{"compound": "Rb2CuVTe2Se2", "space_group": "C2/c", "method": "ML-r2SCAN", "electron effective mass m* [mₑ]": 2.8}
{"compound": "La4FeP2S10", "space_group": "Pbcm", "method": "ML-r2SCAN", "electron effective mass m* [mₑ]": 6.0}
{"compound": "Cs2CaI4", "space_group": "I4/mmm", "method": "ML-r2SCAN+rVV10", "electron effective mass m* [mₑ]": 0.50}
{"compound": "MgGa12O19", "space_group": "P6_3mc", "method": "ML-r2SCAN", "electron effective mass m* [mₑ]": 0.272}
{"compound": "RbBiCr2O8", "space_group": "Pnna", "method": "ML-r2SCAN", "electron effective mass m* [mₑ]": 3.3}
{"compound": "Na2DyLuO4", "space_group": "P-31c", "method": "ML-r2SCAN+rVV10", "electron effective mass m* [mₑ]": 0.50}
{"compound": "CsNa2SbSe4", "space_group": "I-42m", "method": "ML-r2SCAN+rVV10", "electron effective mass m* [mₑ]": 0.72}
{"compound": "Lu3RhO6", "space_group": "Ia-3", "method": "ML-r2SCAN", "electron effective mass m* [mₑ]": 1.71}
{"compound": "Li2U2GeRhO12", "space_group": "P-1", "method": "ML-r2SCAN", "electron effective mass m* [mₑ]": 11.7}
{"compound": "Sr2BiCoO6", "space_group": "Cc", "method": "ML-r2SCAN+U", "electron effective mass m* [mₑ]": 0.66}
{"compound": "KNb4Br11", "space_group": "Pmma", "method": "ML-r2SCAN+rVV10", "electron effective mass m* [mₑ]": 2.9}
{"compound": "Mg5CdAs2P6", "space_group": "P-31m", "method": "ML-HSE06 with spin-orbit coupling where it matters, over all directions", "electron effective mass m* [mₑ]": 0.31}
{"compound": "Pb3GeO4F6", "space_group": "Pna2_1", "method": "ML-r2SCAN", "electron effective mass m* [mₑ]": 1.11}
{"compound": "Na8H24N4O20As4", "space_group": "P-1", "method": "ML-r2SCAN+rVV10", "electron effective mass m* [mₑ]": 0.56}
{"compound": "BaRe2O5(SeO3)2", "space_group": "Cmc21", "method": "ML-r2SCAN", "electron effective mass m* [mₑ]": 6.5}
{"compound": "KBa3Y3Si6O20", "space_group": "Ama2", "method": "ML-r2SCAN", "electron effective mass m* [mₑ]": 0.52}